Ag1 Ba1 Ni1 (space group P63/mmc, hexagonal)
functional: ML-r²SCAN
ωp: 3.4 eV

Ni2 Sc1 Y1 (space group Pm-3m, cubic)
functional: ML-r²SCAN
ωp: 6.0 eV

Al2 Ni4 Sr3 (space group C2/m, monoclinic)
functional: ML-r²SCAN
ωp: 3.6 eV

In3 Mg3 Ni1 Pt2 (space group P-62m, hexagonal)
functional: ML-r²SCAN
ωp: 5.2 eV

Ta4Ni2N (space group Fd-3m)
functional: ML-r²SCAN
ωp: 2.0 eV

C3 Ca1 Ta2 (space group P-3m1, trigonal)
functional: ML-r²SCAN
ωp: 3.2 eV

Al3 Lu1 Zn2 (space group Cmmm, orthorhombic)
functional: ML-r²SCAN
ωp: 5.8 eV

Co4 Eu1 K1 P4 (space group Cmmm, orthorhombic)
functional: ML-r²SCAN
ωp: 3.2 eV

In2 Mg1 Rh8 Y12 Zn7 (space group Pmmm, orthorhombic)
functional: ML-r²SCAN
ωp: 3.2 eV

Ga12 Ge8 Nb1 Y7 (space group R-3m, rhombohedral)
functional: ML-r²SCAN
ωp: 3.1 eV

Rb2Ba3Ag25Se20 (space group Immm)
functional: ML-r²SCAN+rVV10
ωp: 1.5 eV

Ag3 Ba7 Ga8 Mg3 (space group Pnn2, orthorhombic)
functional: ML-r²SCAN
ωp: 2.1 eV

Ba1 Ni2 Zn1 (space group R-3m, rhombohedral)
functional: ML-r²SCAN
ωp: 4.2 eV

Cr2 Ga1 Mg1 (space group F-43m, cubic)
functional: ML-r²SCAN
r2SCAN plasma frequency: 3.4 eV

C4 Hf1 Nb2 U1 (space group R3m, rhombohedral)
functional: ML-r²SCAN
ωp: 3.1 eV

Si1 Sn1 W6 (space group Pm-3, cubic)
functional: ML-r²SCAN
ωp: 5.1 eV